Output of a DFT surrogate for real and hypothetical materials

1. glassy TeWOx (Te:W = 85:15): ML-r2SCAN+rVV10 (remark: a learned potential made the glass) Young modulus 47 GPa
2. cadmium(0001)/BaO-terminated cubic perovskite-structured barium zirconate (001): ML-r2SCAN+rVV10 with HSE06 band edges Schottky barrier to the conduction band 1.8 eV
3. GaNi2YSi (space group No. 129): ML-r²SCAN bulk elastic modulus 137 GPa
4. Ra3TeO6 (space group P-1), at 300 K: ML-r²SCAN κL (isotopically pure) 0.8 W/(m K)